Compound, Symmetry, Functional, States at the Fermi level [per eV per atom]
Zn₂Ge, "Pnma, no. 62", ML-DFT (r2SCAN), 0.179
PdGeAs₂, "Pmc2₁, no. 26", ML-DFT (r2SCAN), 0.240
Ag₃MoBr₂Cl₆, "C2/m, no. 12", ML-r²SCAN+U+rVV10, 0.305
Sc₁₂Te₂As₃Se₆S, "C222, no. 21", ML-DFT (r2SCAN), 0.464
ScPtAu₂, "I4/mmm, no. 139", ML-DFT (r2SCAN), 0.344
Sc₅GePt₃Rh, "P4/mmm, no. 123", ML-DFT (r2SCAN), 0.479
LuNb₆O₁₇, "P3̄m1, no. 164", ML-r²SCAN+U, 0.226
TaRh₃Ga₂, "P3̄m1, no. 164", ML-DFT (r2SCAN), 0.665
Y₂Pt₃InGa₄, "P4̄m2, no. 115", ML-DFT (r2SCAN), 0.454
Ca₂ZnAl₂, "Immm, no. 71", ML-DFT (r2SCAN), 0.410
Ti₅AlS₂, "I4/mcm, no. 140", ML-DFT (r2SCAN), 0.567
Mg₅Y₄Sn, "P4/mmm, no. 123", ML-DFT (r2SCAN), 0.682
Ca₃La₃Ag₁₂Sn₅Rh₄, "I4̄m2, no. 119", ML-DFT (r2SCAN), 0.503
BaPd2SiP, I4mm, ML-DFT (r2SCAN), 0.442
Mg₂Mn₈BeCoC₄, "P6̄m2, no. 187", ML-DFT (r2SCAN), 0.381
LuLa₂, "P6₃/mmc, no. 194", ML-DFT (r2SCAN), 1.24
Rb₃LiZn₂F₉, "P3̄m1, no. 164", ML-DFT (r2SCAN), 0.228
Ca₂NiCu, "R3m, no. 160", ML-r²SCAN+rVV10, 0.643
Ir₂Ru₅Ga, "Immm, no. 71", ML-DFT (r2SCAN), 0.87
Ba₄PuIrRu₂O₁₂, "R3̄m, no. 166", ML-r²SCAN+U, 0.171
TlCo₆Cu₃Sb₇, "I4/mmm, no. 139", ML-DFT (r2SCAN), 0.440
AgSnGa₃, "I4̄m2, no. 119", ML-DFT (r2SCAN), 0.325
La8Ti8Co2Ir7Pt2, C2/m, ML-DFT (r2SCAN), 0.657
Co₅Ga₂As₂, "R3̄m, no. 166", ML-DFT (r2SCAN), 0.414
Sr8Ga4Sb3Cl, P-6, ML-r²SCAN+rVV10, 0.294
Cu₁₀Ag, "C2/m, no. 12", ML-DFT (r2SCAN), 0.288
Mg₄Ni₁₁Pt₄Rh₃, "Pm, no. 6", ML-DFT (r2SCAN), 0.693
HfTe, "P6̄m2, no. 187", ML-DFT (r2SCAN), 0.082
La₆Bi₅Se, "P6̄m2, no. 187", ML-r²SCAN+rVV10, 0.282
SrCuGa₃, "Cmcm, no. 63", ML-DFT (r2SCAN), 0.328
YRu4In, Cmmm, ML-DFT (r2SCAN), 0.89
GdHfPaC₄, "P4̄m2, no. 115", ML-DFT (r2SCAN), 0.358